| formula | symmetry | theory | vibrational free energy at 298 K [meV/atom] |
|---|---|---|---|
| Zn8TeSe7 | P-4m2 | ML-r2SCAN | -33 |
| Sr2ZnAs2 | Ibam | ML-r2SCAN+rVV10 | -42 |
| Rb2LiAl3F12 | R-3m | ML-r2SCAN | 27 |
| Sr2Ca4Sc3S3O6F3 | P1 | ML-r2SCAN | 16 |
| Sr4Mn3O10 | Cmce | ML-r2SCAN+U | 32 |
| BaHf(PO4)2 | P-1 | ML-r2SCAN | 59 |
| TiInMoF6 | P-31c | ML-r2SCAN+U | -5 |
| Be2SiSn2As3P2 | C2 | ML-r2SCAN+rVV10 | 10 |
| GdNbGaGeB2 | Pmm2 | ML-r2SCAN | 18 |
| palladium chloride | C2/c | ML-r2SCAN+rVV10 | -18 |
| UMg2Al2 | I4/mmm | ML-r2SCAN | -11 |
| Fe4Ni2O | Fd-3m | ML-r2SCAN | 6 |
| SrCo2Si | R-3m | ML-r2SCAN | -12 |
| NbSbS2 | P-6m2 | ML-r2SCAN | -6 |
| Ca(NH3)2(TiH4)2 | Pbcn | ML-r2SCAN+rVV10 | 183 |
| Ta4Nb3Rh | P4/mmm | ML-r2SCAN | -31 |
| Si3Ag6Te9As3Se2 | P3m1 | ML-r2SCAN+rVV10 | -54 |
| Zr2Mn7P3 | Aem2 | ML-r2SCAN | 3 |
| V3Se4 | C2/m | ML-r2SCAN | -13 |
| MgBeP4 | P2 | ML-r2SCAN | 32 |
| Ca3YInN4 | Pnma | ML-r2SCAN | 22 |
| ZrMn | Fd-3m | ML-r2SCAN | -23 |
| Er(OH)2Br | P21/m | ML-r2SCAN+rVV10 | 106 |
| LaZr2ZnP3S2O12 | P3m1 | ML-r2SCAN | 50 |
| Ba2Ta2O7 | C2/m | ML-r2SCAN | 15 |
| C11H16ClNO2 | P-1 | ML-r2SCAN | 191 |
| NiCoVO5 | C2/c | ML-r2SCAN | 50 |
| Mg2TiVF10 | P-1 | ML-r2SCAN+U | 28 |
| Hf2GeC | P63/mmc | ML-r2SCAN | 2 |
| MgBe2N2 | Pnnm | ML-r2SCAN | 96 |
| GeTiSe3 | I213 | ML-r2SCAN+rVV10 | -34 |
| rubidium zinc fluoride | Pm-3m | ML-r2SCAN | -6 |